Surrogate-model predictions

Q: What does ML-predicted r2SCAN+rVV10 give for I4/mmm Ba2PbO4(001) with a Pbam PbZrO3(001) overlayer?
A: The work of separation W_sep is 2.7 J/m2.

Task: estimate the ML-predicted r2SCAN+rVV10 result for P63/mmc MnSb(10-10) on Pnma CsPbBr3(010) (remark: this method failed a lab check: work of separation).
Answer: work of separation W_sep 0.4 J/m2

Q: What does ML-predicted r2SCAN+rVV10 give for Pnma PdSi(011) with an I4/mcm W2B(101) overlayer?
A: The work of separation W_sep is 4.2 J/m2.

Task: estimate the ML-predicted r2SCAN+rVV10 result for Im-3m Cr(110) with a Pnma PtGe(001) overlayer.
Answer: work of separation W_sep 3.2 J/m2